# Learned estimates of DFT results for real and hypothetical materials

We ran ML-DFT (r2SCAN) on crystalline TaWN2 on amorphous HfO2 (remark: a learned potential made the glass) and found that its unrelaxed work of separation is 1.36 J/m^2. We ran ML-DFT (r2SCAN) on a largely disordered LuSn/HfO2 stack, with 4.5 interfacial O atoms per nm² (remark: a learned potential made the glass) and found that its unrelaxed work of separation is 3.93 J/m^2.